ML estimates:

β-Al1.5In0.25Ga0.25O3/β-AlGaO3 on β-Al1.5In0.5O3(010) by an ML model of a dielectric-dependent hybrid+SOC (remark: this method failed a lab check) => Ev(β-Al1.5In0.25Ga0.25O3) - Ev(β-AlGaO3) -0.21 eV
In0.0625Al0.375Ga0.5625As/Al0.5Ga0.5As on GaAs0.5P0.5(110) by ML-HSE06+SOC (remark: this method failed a lab check) => Ev(In0.0625Al0.375Ga0.5625As) - Ev(Al0.5Ga0.5As) 0.13 eV